Crystal & Symmetry & Case & Functional & Remark & Result \\
\hline
ZrSn7O16 & Immm & O migration by the vacancy mechanism, charge: -2, path: the easiest & ML-HSE06 on a learned potential's paths & - & migration barrier 1.29 eV \\
In3Au2Sr2 & C2/m, no. 12 & - & ML-r2SCAN & - & plasma frequency 4.39 eV \\
Zr2SeS3 & C2/m, no. 12 & Nb_Zr & ML-HSE06 & further charges may be stable & transition level above valence band (0/-1) 1.27 eV \\
PbAs2Te4 (001) surface & C2/m, no. 12 & - & an ML model of the study of adsorption in HSE06 (starting from r²SCAN+rVV10's structures) & - & adsorption energy of O by HSE06 1.90 eV \\
Pb2Ti & Fddd, no. 70 & - & ML-r2SCAN & - & phonon-limited resistivity at 300 K 62 μΩ cm \\
scandium vanadate (11-1) surface & P2_1/c, no. 14 & - & ML-r2SCAN & - & ionization energy 7.90 eV \\
Tl3Ta on a-Al2O3 & - & - & ML-r2SCAN & a learned potential made the glass; this method failed a lab check & effective work function 3.87 eV \\
BaTeO6S & P2_12_12_1, no. 19 & F_O & ML-r²SCAN with HSE06 band edges & further charges may be stable & transition level above valence band (0/-1) 3.40 eV \\
Pt2B3 & P63/mmc & Pt and B on each other's sites, charge: 0 & ML-r2SCAN & - & energy to exchange two nearby atoms 1.96 eV \\
Pd12Y2As7 & P-6, no. 174 & - & ML-r²SCAN+rVV10 & - & estimated band gap 0.00 eV \\
MgMn4O8 & P-1 & - & ML-r²SCAN+U & - & mean electron mass 1.91 m_e \\
Ag8H6Mn2O6Se3 & P2_1/m, no. 11 & - & ML-HSE06 & - & estimated band gap 0.71 eV \\
In2Sr2Ba2N & I4_1/amd, no. 141 & - & ML-PBEsol & - & shear modulus 21.2 GPa \\
Lu2GeO5 & Cmcm, no. 63 & V_O, in the growth regime where the defect forms most readily & ML-r²SCAN with HSE06 band edges & further charges may be stable & formation energy with Fermi level in mid gap 1.18 eV \\
4H-SiC(0001) contacted by PtSn4 & - & - & ML-r2SCAN & - & interface energy 1.58 J/m² \\
vanadium & Im-3m, no. 229 & Fe in dilute solid solution & ML-r2SCAN & - & heat of solution from its element -0.25 eV \\
TiGa2Ni2B2Ir2 & R-3m & (0001) surface & ML-r2SCAN & - & surface energy 1.26 J/m2 \\
K2SiGeIrPd (001) surface & P2/m, no. 10 & - & ML-r2SCAN & - & work function 1.80 eV \\
Cu(001) on Ga2O3(01−12) (corundum structure) & - & - & ML-r²SCAN+rVV10 & this method failed a lab check & work of separation 1.52 J/m² \\
Ti2Li8Na6O11 & Pca2_1, no. 29 & absolute temperature 300 K & ML-r2SCAN & - & isotopically pure lattice thermal conductivity 1.88 W/(m K) \\
V2Ba3Se8 & R-3m, no. 166 & neutral Va_V, V-rich regime & ML-r²SCAN+rVV10 & - & defect formation energy 5.13 eV \\
Ba3Hf on amorphous HfSiO4 & - & - & ML-r2SCAN & a learned potential made the glass; this method failed a lab check & effective work function 3.61 eV \\
ML Bi2Se3 in contact with ZrTe2 & - & - & ML-r²SCAN+rVV10 & - & unrelaxed work of separation 0.25 J/m² \\
Sn5Ga2La5 & P-4m2, no. 115 & - & ML-r2SCAN & - & energy of formation -0.80 eV/atom \\